Surrogate-model predictions

ML-estimated r2SCAN+rVV10 predicts that R-3m YOF(01-12) on I-42d SiO2(110) has a work of separation W_sep of 2.09 J m-2. ML-estimated r2SCAN+rVV10 gives Ag (100) (Fm-3m) deposited on MgPd (111) (Pm-3m) a work of separation W_sep of 2.26 J m-2. ML-estimated r2SCAN+rVV10 gives Nb3Te (100) (Pm-3n) deposited on Nb3Pt (110) (Pm-3n) a work of separation W_sep of 4.53 J m-2. ML-estimated r2SCAN+rVV10 predicts that Cu2SnTe3 (010) (Imm2) deposited on CoSi (110) (P2_13) has a work of separation W_sep of 1.5 J m-2. ML-estimated r2SCAN+rVV10 predicts that NbPd3 (001) (I4/mmm) deposited on LaMg3 (100) (Fm-3m) has a work of separation W_sep of 2.92 J m-2. ML-estimated r2SCAN+rVV10 predicts that Os (0001) on top of CaTiO3 (100) (remark: this method failed a lab check: a work of adhesion's change between two substrates) has a work of separation W_sep of 1.34 J m-2. ML-estimated r2SCAN+rVV10 predicts that NbTe4 (111) (P4/mcc) deposited on ZrN (100) (Fm-3m) has a work of separation W_sep of 1.25 J m-2. ML-estimated r2SCAN+rVV10 gives HfMo2 (110) (Fd-3m) deposited on CaWO4 (001) (I4_1/a) (remark: this method failed a lab check: work of separation) a work of separation W_sep of 2.05 J m-2. ML-estimated r2SCAN+rVV10 gives Fm-3m NaBr(100) on P41212 TeO2(101) a work of separation W_sep of 0.36 J m-2. ML-estimated r2SCAN+rVV10 predicts that LaZn (100) (Pm-3m) deposited on GaAs (100) (F-43m) (remark: this method failed a lab check: work of separation) has a work of separation W_sep of 2.35 J m-2. ML-estimated r2SCAN+rVV10 predicts that YPt2 (110) (Fd-3m) deposited on Ti2AlC (0001) (P6_3/mmc) has a work of separation W_sep of 4.34 J m-2. ML-estimated r2SCAN+rVV10 gives ZrB2 (10-11) (P6/mmm) deposited on CaI2 (0001) (P-3m1) (remark: this method failed a lab check: work of separation) a work of separation W_sep of 0.35 J m-2. ML-estimated r2SCAN+rVV10 gives Fe (100) (Im-3m) deposited on ScRh3 (111) (Pm-3m) a work of separation W_sep of 4.05 J m-2. ML-estimated r2SCAN+rVV10 gives TlBiS2 (10-11) (R-3m) deposited on RbLaS2 (10-11) (R-3m) a work of separation W_sep of 0.83 J m-2. ML-estimated r2SCAN+rVV10 predicts that Pt(111) on ZrSi(210) (FeB structure) (remark: this method has passed no lab check, and failed one on pairs that react) has a work of separation W_sep of 4.68 J m-2. ML-estimated r2SCAN+rVV10 gives Ru (0001) (P6_3/mmc) deposited on TlInSe2 (100) (I4/mcm) (remark: this method failed a lab check: work of separation) a work of separation W_sep of 1.62 J m-2. ML-estimated r2SCAN+rVV10 gives Mo (110) (Im-3m) deposited on BaBiO3 (010) (C2/m) (remark: this method failed a lab check: work of separation) a work of separation W_sep of 3.43 J m-2. ML-estimated r2SCAN+rVV10 gives Ru (0001) on top of 4H-type SiC (10−10) (remark: this method failed its lab check) a work of separation W_sep of 3.6 J m-2. ML-estimated r2SCAN+rVV10 predicts that R-3m Pt3Te4(0001) on P21/c LaVO4(010) (remark: this method failed a lab check: work of separation) has a work of separation W_sep of 0.3 J m-2. ML-estimated r2SCAN+rVV10 predicts that NbRh3 (100) (Pm-3m) deposited on CuSe2 (101) (Pnnm) has a work of separation W_sep of 3.66 J m-2. ML-estimated r2SCAN+rVV10 gives RuB2 (110) (Pmmn) deposited on Be (10-10) (P6_3/mmc) a work of separation W_sep of 3.73 J m-2. ML-estimated r2SCAN+rVV10 predicts that Ir2Si (010) (Pnma) deposited on Pd3S (001) (Cmcm) has a work of separation W_sep of 3.11 J m-2. ML-estimated r2SCAN+rVV10 predicts that TmTl (111) (Pm-3m) deposited on BaAgP (0001) (P6_3/mmc) (remark: this method failed a lab check: work of separation) has a work of separation W_sep of 1.32 J m-2. ML-estimated r2SCAN+rVV10 gives V (110) (Im-3m) deposited on Ag3AsS4 (110) (Pmn2_1) (remark: this method failed a lab check: work of separation) a work of separation W_sep of 3.65 J m-2.